ML estimates for real and hypothetical materials:

MgTiO₃ [R3̄, #148], Al on the Ti site, growth conditions giving the lowest defect formation energy
functional: ML-r2SCAN with HSE06 band edges
remark: further charges may be stable
defect formation energy of the +2 charge state for EF at the valence band edge: 0.65 eV

Al2AsP [P-4m2], Co on Al's site, in the growth that favours it most
functional: ML-r2SCAN with HSE06 band edges
remark: further charges may be stable
defect formation energy of the +2 charge state for EF at the valence band edge: 1.94 eV

Ca2SiO4 [I4/mmm], Si vacancy, in the growth that favours it most
functional: ML-r2SCAN with HSE06 band edges
remark: further charges may be stable
defect formation energy of the +2 charge state for EF at the valence band edge: 3.91 eV

Li₈As₂Se [I4₁md, #109], As vacancy, growth conditions giving the lowest defect formation energy
functional: ML-r2SCAN with HSE06 band edges
remark: further charges may be stable
defect formation energy of the +2 charge state for EF at the valence band edge: -0.73 eV

Zn₄ZrN₄ [P1̄, #2], F on the Zr site, growth conditions giving the lowest defect formation energy
functional: ML-r2SCAN with HSE06 band edges
remark: further charges may be stable
defect formation energy of the +2 charge state for EF at the valence band edge: 2.40 eV

Mg3Se2S [Cc], interstitial S, in the growth that favours it most
functional: ML-r2SCAN+rVV10 with HSE06 band edges
remark: further charges may be stable
defect formation energy of the +2 charge state for EF at the valence band edge: 0.86 eV

La₃MgAlS₇ [P6₃, #173], Mg vacancy, growth conditions giving the lowest defect formation energy
functional: ML-r2SCAN with HSE06 band edges
remark: further charges may be stable
defect formation energy of the +2 charge state for EF at the valence band edge: 0.47 eV

SrSiN₂ [Cmce, #64], Ce on the Sr site, growth conditions giving the lowest defect formation energy
functional: ML-r2SCAN with HSE06 band edges
remark: further charges may be stable
defect formation energy of the +2 charge state for EF at the valence band edge: -2.18 eV